a-NbGaSnOx (Nb:Ga:Sn = 59:31:10) by ML-r2SCAN+rVV10 (remark: a learned potential made the glass) -> Young's modulus E 78 GPa
a-Ga–As–Sb–Se (35 at.% Ga, 22 at.% As, 8 at.% Sb and 35 at.% Se) by ML-r2SCAN+rVV10 (remark: a learned potential made the glass) -> Young's modulus E 43.6 GPa
amorphous Al78Si13Ba9 oxynitride with 26% N by ML-r2SCAN+rVV10 (remark: a learned potential made the glass) -> Young's modulus E 141 GPa
Cu–Ta–Si metallic glass (59 at.% Cu, 38 at.% Ta and 3 at.% Si) by ML-r²SCAN (remark: a learned potential made the glass; the modulus is about 15% above a fully relaxed glass's) -> Young's modulus E 122 GPa
a-SiLaOx (Si:La = 59:41) by ML-r2SCAN+rVV10 (remark: a learned potential made the glass) -> Young's modulus E 74 GPa
amorphous Ta50Hf26Ni24 by ML-r²SCAN (remark: a learned potential made the glass; the modulus is about 15% above a fully relaxed glass's) -> Young's modulus E 116 GPa
amorphous Zn45In21Si18W16 oxide by ML-r2SCAN+rVV10 (remark: a learned potential made the glass) -> Young's modulus E 78 GPa
a-YSiSrOx (Y:Si:Sr = 44:38:18) by ML-r2SCAN+rVV10 (remark: a learned potential made the glass) -> Young's modulus E 86 GPa
a-In–Si–N–H (20 at.% In, 33 at.% Si, 23 at.% N and 24 at.% H, 2.124 g/cc) by ML-r2SCAN+rVV10 (remark: a learned potential made the glass) -> Young's modulus E 76 GPa
a-Ge–Sb–Se–S (10 at.% Ge, 43 at.% Sb, 24 at.% Se and 23 at.% S) by ML-r2SCAN+rVV10 (remark: a learned potential made the glass) -> Young's modulus E 22.8 GPa
a-WLaCaPOx (W:La:Ca:P = 62:16:15:7) by ML-r2SCAN+rVV10 (remark: a learned potential made the glass) -> Young's modulus E 41.2 GPa
Co–La–Si metallic glass (50 at.% Co, 46 at.% La and 4 at.% Si) by ML-r²SCAN (remark: a learned potential made the glass; the modulus is about 15% above a fully relaxed glass's) -> Young's modulus E 40.4 GPa
amorphous Ni60Nb40 by ML-r²SCAN (remark: a learned potential made the glass; the modulus is about 15% above a fully relaxed glass's) -> Young's modulus E 134 GPa
amorphous Si85B9Al6 oxynitride with 42% N by ML-r2SCAN+rVV10 (remark: a learned potential made the glass) -> Young's modulus E 136 GPa
amorphous In47Sn39Cu14 oxide by ML-r2SCAN+rVV10 (remark: a learned potential made the glass) -> Young's modulus E 112 GPa
amorphous Zr44Hf40La16 oxide by ML-r2SCAN+rVV10 (remark: a learned potential made the glass) -> Young's modulus E 129 GPa
amorphous C53Fe47 at 1.779 g/cm³ by ML-r2SCAN+rVV10 (remark: a learned potential made the glass) -> Young's modulus E 145 GPa
a-GaSnHfOx (Ga:Sn:Hf = 53:43:4) by ML-r2SCAN+rVV10 (remark: a learned potential made the glass) -> Young's modulus E 131 GPa
Co–B metallic glass (61 at.% Co and 39 at.% B) by ML-r²SCAN (remark: a learned potential made the glass; the modulus is about 15% above a fully relaxed glass's) -> Young's modulus E 222 GPa
a-Co–Hf–Ni–B (43 at.% Co, 11 at.% Hf, 6 at.% Ni and 40 at.% B) by ML-r²SCAN (remark: a learned potential made the glass; the modulus is about 15% above a fully relaxed glass's) -> Young's modulus E 212 GPa
amorphous W79Al21 by ML-r²SCAN (remark: a learned potential made the glass; the modulus is about 15% above a fully relaxed glass's) -> Young's modulus E 216 GPa
a-Ga–Te–Se (12 at.% Ga, 65 at.% Te and 23 at.% Se) by ML-r2SCAN+rVV10 (remark: a learned potential made the glass) -> Young's modulus E 20.6 GPa
amorphous Sc39Mo36Nb21Pb4 oxide by ML-r2SCAN+rVV10 (remark: a learned potential made the glass) -> Young's modulus E 71 GPa
amorphous As31B8Ge10Se51 by ML-r2SCAN+rVV10 (remark: a learned potential made the glass) -> Young's modulus E 18.1 GPa
a-Si-Ca-Al-O-N (cation ratio Si:Ca:Al = 73:18:9, N/(N+O) = 0.31) by ML-r2SCAN+rVV10 (remark: a learned potential made the glass) -> Young's modulus E 111 GPa
a-Al-Si-B-O-N (cation ratio Al:Si:B = 68:17:15, N/(N+O) = 0.62) by ML-r2SCAN+rVV10 (remark: a learned potential made the glass) -> Young's modulus E 196 GPa
Ir–P metallic glass (83 at.% Ir and 17 at.% P) by ML-r²SCAN (remark: a learned potential made the glass; the modulus is about 15% above a fully relaxed glass's) -> Young's modulus E 164 GPa
a-ZnGeOx (Zn:Ge = 61:39) by ML-r2SCAN+rVV10 (remark: a learned potential made the glass) -> Young's modulus E 80 GPa
a-In-Sn-Ga-O (cation ratio In:Sn:Ga = 50:42:8) by ML-r2SCAN+rVV10 (remark: a learned potential made the glass) -> Young's modulus E 118 GPa
a-Zr-Sc-Hf-O-N (cation ratio Zr:Sc:Hf = 64:23:13, N/(N+O) = 0.14) by ML-r2SCAN+rVV10 (remark: a learned potential made the glass) -> Young's modulus E 145 GPa
amorphous Pd58Si25Ga17 oxide by ML-r2SCAN+rVV10 (remark: a learned potential made the glass) -> Young's modulus E 70 GPa
a-Ge–Sb (91 at.% Ge and 9 at.% Sb) by ML-r2SCAN+rVV10 (remark: a learned potential made the glass) -> Young's modulus E 71 GPa